| formula | symmetry | case | theory | remark | transition level above valence band (0/-1) [eV] |
|---|---|---|---|---|---|
| AgInSiTe<sub>4</sub> | I-4, No. 82 | V<sub>Te</sub> defect | ML-r2SCAN+rVV10 with HSE06 band edges | further charges may be stable | 1.13 |
| GaAl3N4 | Pm | Mg on Ga's site | ML-DFT-HSE06 | further charges may be stable | 0.64 |
| ordered ZnSe<sub>0.5</sub>Te<sub>0.5</sub> | P-4m2, No. 115 | Te<sub>Zn</sub> defect | ML-DFT-HSE06 | further charges may be stable | 1.49 |
| LiSr<sub>2</sub>AsS<sub>4</sub> | I-42m, No. 121 | Sr<sub>As</sub> defect | ML-r2SCAN with HSE06 band edges | further charges may be stable | 0.68 |
| BeAs2 | C2/c | O on As's site | ML-DD-RSH-CAM | further charges may be stable | 0.35 |
| SbOF | Pnma | P on O's site | ML-DD-RSH-CAM | further charges may be stable | 2.46 |
| Ca<sub>2</sub>PdS<sub>4</sub> | Pbam, No. 55 | V<sub>S</sub> defect | ML-DFT-HSE06 | further charges may be stable | 0.83 |
| monoclinic C7H6AgN5 | P2_1/c, #14 | point defect Co_Ag | ML-r2SCAN with HSE06 band edges | further charges may be stable | 3.72 |
| BeZnSi<sub>2</sub>P<sub>4</sub> | I-4, No. 82 | Ga<sub>P</sub> defect | ML-r2SCAN with HSE06 band edges | further charges may be stable | 1.13 |
| Al<sub>2</sub>SiTe | Pna2<sub>1</sub>, No. 33 | Si<sub>Al</sub> defect | ML-r2SCAN+rVV10 with HSE06 band edges | further charges may be stable | 1.45 |
| silver molybdate (Ag<sub>2</sub>MoO<sub>4</sub>) | Pnnm, No. 58 | V<sub>Ag</sub> defect | ML-r2SCAN with HSE06 band edges | further charges may be stable | 0.55 |
| CaAl(BO<sub>3</sub>)F<sub>2</sub> | P-62c, No. 190 | Cu<sub>Al</sub> defect | ML-DFT-HSE06 | further charges may be stable | 2.67 |
| Ga2InN3 | Imm2 | In vacancy | ML-DFT-HSE06 | further charges may be stable | 1.34 |
| Ba<sub>4</sub>CaPtO<sub>10</sub> | Cm, No. 8 | C<sub>O</sub> defect | ML-r2SCAN with HSE06 band edges | further charges may be stable | 2.25 |
| ThMnSbN | P4/nmm, No. 129 | N<sub>Th</sub> defect | ML-r2SCAN with HSE06 band edges | further charges may be stable | 0.36 |
| alpha-aluminum arsenate | - | Cl<sub>O</sub> defect | ML-DFT-HSE06 | further charges may be stable | 4.23 |